Calculated results with some random noise added

Calculations on the nearest-neighbour pair of the C_Ga substitutional defect and C on the Ga sublattice in hexagonal GaN with approximate HSE06 yield a thermodynamic +2/+1 level above the valence band of 2.53 eV.
With approximate HSE06, we obtain for mobile interstitial B in charge state +1 in SiGe, ordered as zinc blende (the real alloy is random) a migration enthalpy (in all three dimensions) of 0.85 eV.
With approximate HSE06, we obtain for Be on Si's site next to Ga on Si's site in 4H-SiC an energy gain upon Be_Si(0) + Ga_Si(0) → Be_Si–Ga_Si(0) of 0.05 eV.
Calculations on F on S's site next to O on S's site in 2H-MoS2 with approximate HSE06 yield a binding energy (attraction positive) for F_S(0) + O_S(0) → F_S–O_S(0) of 0.32 eV.
With approximate HSE06, we obtain for C on the O sublattice directly beside an empty O lattice site in sapphire (Al2O3) (remark: C_O–v_O(+6) can rearrange into a lower defect; the host may rearrange around C_O–v_O(+6); C_O–v_O(+6) may not be converged; C_O(+4) may not be converged) a binding energy (positive if they attract) (C_O(+4) + v_O(+2) → C_O–v_O(+6)) of -1.95 eV.
With approximate r2SCAN, we obtain for interstitial Au atoms carrying total charge -1 in LaAlO3 (rhombohedral) a migration barrier (within the (1 -1 2) plane) of 0.56 eV.
With approximate HSE06, we obtain for interstitial H next to interstitial N in wurtzite AlN [P63mc] a binding energy of the complex formed via H_i(+1) + N_i(0) → H_i–N_i(+1) of 1.26 eV.
Calculations on the Bi_Si-Cl_i complex in diamond cubic Si [Fd-3m] with approximate HSE06 (remark: Bi_Si–Cl_i(+2) is lower with its parts further apart) yield an energy gain upon Bi_Si(+1) + Cl_i(+1) → Bi_Si–Cl_i(+2) of -0.17 eV.
Calculations on a nearest-neighbor pair of Si in place of one Y atom and N replacing an O atom in cubic Y2O3 [Ia-3] with approximate HSE06 (remark: N_O–Si_Y(+5) has rearranged away from the named sites; N_O–Si_Y(+5) may not be converged) yield a transition level above valence band (+5/+4) of 1.03 eV.
Calculations on a complex of C replacing an O atom and a Hf atom occupying an In site in cubic In2O3 with approximate HSE06 (remark: C_O–Hf_In(+7) may not be converged; C_O(+6) may not be converged) yield a binding energy (positive if they attract) (C_O(+6) + Hf_In(+1) → C_O–Hf_In(+7)) of -2.6 eV.
With approximate r2SCAN, we obtain for Al atom at an interstitial site in charge state +3 in HfZrO4 (ordered ferroelectric) a migration barrier (along [1 0 0]) of 2.07 eV.
With approximate r2SCAN, we obtain for interstitial sulfur diffusion in LiTaO3 [R3c] (rhombohedral, charge +2) a diffusion barrier (in all three dimensions) of 0.62 eV.
Calculations on a complex of a La atom occupying a Hf site and a N_O substitution in monoclinic HfO2 [P21/c] with approximate HSE06 (remark: La_Hf–N_O(+5) may not be converged; La_Hf–N_O(+4) may not be converged; the host may rearrange around La_Hf–N_O(+4)) yield a +5/+4 thermodynamic level (from VBM) of 0.52 eV.
With approximate HSE06, we obtain for the +2 state of Be(i) in ZrO2 (monoclinic) a long-range migration barrier (along [0 0 1]) of 0.77 eV.
With approximate HSE06, we obtain for a B atom occupying a Si site next to C substituting for N in β-Si3N4 a stabilization energy of the pair in B_Si(0) + C_N(+1) → B_Si–C_N(+1) of 1.48 eV.
Calculations on a nearest-neighbor pair of a Zn_Ga substitution and an In_Ga substitution in β-Ga2O3 with approximate HSE06 yield a neutral complex dissociation energy of 0.19 eV.
With approximate HSE06, we obtain for a vacancy on the O sublattice with a vacancy left by a missing O atom as its nearest neighbour in rock-salt MgO a transition level above valence band (+1/0) of 3.67 eV.
With approximate HSE06, we obtain for the nearest-neighbour configuration of K occupying one Sn site and substitutional Ga on the Sn site in tetragonal SnO a binding energy (positive if they attract) (Ga_Sn(+1) + K_Sn(-1) → Ga_Sn–K_Sn(0)) of 0.45 eV.
With approximate HSE06, we obtain for N occupying one O site paired with a vacancy on the O sublattice at nearest-neighbour distance in zircon, ZrSiO4 a transition level above valence band (-1/-3) of 6.17 eV.
With approximate HSE06, we obtain for Mg on Si's site next to interstitial H in α-quartz SiO2 [P3221] (remark: the host may rearrange around Mg_Si(0)) a neutral binding energy of 5.78 eV.
Calculations on the N_O-Zr_Sc pair in cubic Sc2O3 [Ia-3] with approximate HSE06 (remark: N_O–Zr_Sc(+5) has rearranged away from the named sites; N_O–Zr_Sc(+5) may not be converged) yield a complex binding energy with E_F at the host's own trapped hole's level of -1.32 eV.
With approximate HSE06, we obtain for the H interstitial as a nearest neighbour of a vacancy on the Zn sublattice in ZnTe [F-43m] (remark: v_Zn–H_i(-3) is lower with its parts further apart) a binding energy associated with v_Zn(-2) + H_i(-1) → v_Zn–H_i(-3) of -0.91 eV.
Calculations on the Ga vacancy in crystalline InGaZnO4, with Ga and Zn ordered in rows with approximate HSE06 (remark: the host may rearrange around v_Ga(0); v_Ga can rearrange into a lower defect) yield a ε(0/-3) above the valence band maximum of 1.54 eV.
With approximate HSE06, we obtain for the nearest-neighbour pair of N substituting for B and Al on the B sublattice in bulk hexagonal BN an energy gain upon Al_B(0) + N_B(0) → Al_B–N_B(0) of 0.33 eV.